Properties predicted by machine learning (not calculations):

[ML-r2SCAN+rVV10, quasi-harmonic to first order] MgCd2Fe2Hg2S8 (space group C2): mean linear thermal expansion at 300 K by r2SCAN = 4.5 10⁻⁶/K
[ML-r2SCAN+U] Fr2KFeF6 (space group Fm-3m): energy of formation = -2.95 eV per atom
[ML-r2SCAN+rVV10] single-layer gallium selenide/titanium nitride (100): unrelaxed work of separation = 0.59 J/m²
[ML-DFT (r2SCAN)] Ti5Ir6Sn (space group Immm): plasma frequency = 3.11 eV
[ML-DFT (r2SCAN)] amorphous Si72K28 oxide (remark: a learned potential made the glass): static dielectric constant = 5.38
[ML-r2SCAN+rVV10 with HSE06 band edges] GaS (space group P-6m2), point defect Cl_S (remark: further charges may be stable): transition level above valence band (+1/0) = 1.62 eV
[ML-r2SCAN+rVV10] Cs4OCl2 (space group I4cm): hole mass = 2.99 m_e
[ML-DFT (r2SCAN)] GaLu3SrSiO9 (space group P2_1/c), for T = 300 K: isotopically pure lattice thermal conductivity = 1.72 W/(m K)
[ML-DFT (r2SCAN)] PtRb3O3 (space group Pmc2_1): shear modulus = 13.3 GPa
[ML-DFT (r2SCAN)] Zn2Ti27N29 (space group Imm2): plasma frequency = 4.32 eV
[ML-hybrid DFT (HSE06)] PdBa2OF6 (space group Cc), point defect V_Ba (remark: further charges may be stable): transition level above valence band (+1/0) = 0.44 eV
[ML-DFT (r2SCAN)] largely disordered Sc3W on amorphous Al2O3 (remark: a learned potential made the glass; this method failed a lab check): effective work function = 3.37 eV
[ML-r2SCAN with hybrid band edges] film of amorphous neodymium oxide on single-layer tungsten diselenide (remark: a learned potential made the glass; this method failed a lab check; 4f levels left out): electron barrier = 2.74 eV
[ML-DFT (r2SCAN)] CaSbGa4 (space group Pmma): plasma frequency = 4.77 eV
[ML-DFT (r2SCAN)] Mn3Tl2Te6 (space group C2/m), (001) face: surface energy = 0.14 J/m²
[ML-r2SCAN+U] RhBiCdO4 (space group P-1): shear modulus = 34.5 GPa
[ML-r2SCAN+U] Ca3Fe3O10B2 (space group P-6m2): hole mass = 7.7 m_e
[ML-r2SCAN, quasi-harmonic to first order] Dy2Si2O7 (space group C2/m): mean linear thermal expansion at 300 K by r2SCAN = 1.5 10⁻⁶/K
[ML-hybrid DFT (HSE06)] BaAcEu2I9 (space group P-31m): estimated band gap = 3.12 eV
[ML-r2SCAN with hybrid band edges] film of amorphous Al0.8B0.2O1.5 on single-layer tungsten disulfide (remark: a learned potential made the glass; this method failed a lab check): electron barrier = 2.02 eV
[ML-DFT (r2SCAN)] Rh3Ni3Mn2 (space group Pmmm), (100) face: work function = 4.59 eV
[ML-r2SCAN+rVV10 with HSE06 band edges] osmium(0001) deposited on strontium molybdate (001): electron barrier = 1.17 eV
[ML-DFT (r2SCAN)] CdMg4Ca4Sr5Te10Se4 (space group R-3m): energy of formation = -1.72 eV per atom
[ML-RPBE] V2NpTe3 (space group P4_2/mmc), (111) face: adsorption energy of H by RPBE = -0.34 eV